Properties predicted by machine learning for possibly hypothetical materials.

## indium germanate (0 1 1) (P2_1/c, monoclinic)
ML-r2SCAN+rVV10 results
ionization potential (IP): 7.64 eV

## aluminum nitride (P6_3mc, hexagonal), point defect Si_Al
ML-DFT (r2SCAN) results
remark: further charges may be stable
(0/+1) charge transition level above the VBM: 5.28 eV

## Na2Cr3Ti4Si3O24 (P1)
ML-DFT (r2SCAN) results
static k value: 16.3

## YLuN2 (Pmc2_1, orthorhombic)
ML-DFT (r2SCAN) results
mean linear CTE at 300 K: 5.8 ppm/K

## CaGe/Ge (110)
ML-DFT (r2SCAN) results
γ_int: 0.54 J/m^2

## SrCd2Se3 (1 0 0) (Imm2, orthorhombic), from the bulk band edges
ML-hybrid DFT (HSE06) results
ionization potential (IP): 5.87 eV

## 1L-GeSe contacted by Y (0001)
ML-r2SCAN+rVV10 with HSE06 band edges results
remark: this method failed a lab check
Schottky barrier Φn: 1.00 eV

## Zr2N2Te (P42/nmc)
ML-DFT (r2SCAN) results
E_f: -1.70 eV atom⁻¹

## Sn16TeS31 (11-20) (R3m, rhombohedral), from the bulk band edges
ML-DFT (r2SCAN) results
ionization potential (IP): 6.56 eV

## melt-quenched amorphous B7C3 (1.971 g/cm3)
ML-r2SCAN+rVV10 results
remark: a learned potential made the glass
energy of formation: 0.37 eV atom⁻¹

## boron oxyfluoride (P2_12_12, orthorhombic)
ML-DFT (r2SCAN) results
remark: without LO-TO splitting
highest Γ-point phonon frequency: 1502 cm^-1

## Ba7Mg3Zn10Ag10Sn9 (Fm-3m, cubic), Sn–Mg exchange defect, charge: 0
ML-DFT (r2SCAN) results
close anti-site pair energy: 0.76 eV